Surrogate-model predictions

According to estimated r2SCAN+rVV10, orthorhombic YGe3(010) with a cubic Co2MnSi(110) overlayer has a work of separation W_sep of 3.4 J m⁻².
According to estimated r2SCAN+rVV10, Fd-3m Co3O4(100) on P213 ZrOS(100) has a work of separation W_sep of 3 J m⁻².
According to estimated r2SCAN+rVV10, RuAl(110) on PdSi(011) (MnP structure) (remark: this method has passed no lab check, and failed one on pairs that react) has a work of separation W_sep of 3.1 J m⁻².
At the estimated r2SCAN+rVV10 level, fcc Cu(111) with a tetragonal CoPt(101) overlayer shows a work of separation W_sep of 3.6 J m⁻².
According to estimated r2SCAN+rVV10, cubic GeTe(110) with a pyrochlore Lu2Sn2O7(110) overlayer has a work of separation W_sep of 0.7 J m⁻².
At the estimated r2SCAN+rVV10 level, cubic Si(111) with a tetragonal VNi3(112) overlayer (remark: this method failed a lab check: work of separation) shows a work of separation W_sep of 3.8 J m⁻².
At the estimated r2SCAN+rVV10 level, Be(0001) bonded to B-ended HfB2(0001) (aluminium diboride structure) (remark: this method has passed no lab check, and failed one on pairs that react) shows a work of separation W_sep of 3.9 J m⁻².
At the estimated r2SCAN+rVV10 level, rhombohedral KLaS2(0001) with a Mn5Si3-type Y5Si3(0001) overlayer (remark: this method failed a lab check: work of separation) shows a work of separation W_sep of 1 J m⁻².
According to estimated r2SCAN+rVV10, tetragonal Ti4O5(101) with a hexagonal NbSe2(0001) overlayer has a work of separation W_sep of 2.3 J m⁻².
At the estimated r2SCAN+rVV10 level, orthorhombic AlInN2(110) [wurtzite (10-10)] with a tetragonal Sr3SiO5(100) overlayer shows a work of separation W_sep of 1.6 J m⁻².
At the estimated r2SCAN+rVV10 level, cubic MgAl2O4(100) with a cubic SrHg(110) overlayer (remark: this method failed a lab check: work of separation) shows a work of separation W_sep of 1.8 J m⁻².
At the estimated r2SCAN+rVV10 level, rhombohedral NaScO2(10-11) with a tetragonal Cu2CdSiTe4(103) overlayer shows a work of separation W_sep of 1.1 J m⁻².